Surrogate-model predictions for real and hypothetical materials (not simulated directly):

ML-r²SCAN run on cobalt diphosphide (CoP2) (P21/c) finished: Fröhlich α (electrons) = 0.25
ML-r²SCAN run on InSbCl2 (P3m1) finished: Eg (r2SCAN, no SOC) = 1.1 eV
ML-r²SCAN run on Zn4Mo3Y2 (P21/c) finished: magnetic moment per atom = 0.00 μ_B/atom
ML-r2SCAN+rVV10 run on GdCeCs2S4 (P-3m1) finished: valence band DOS mass = 18 m_e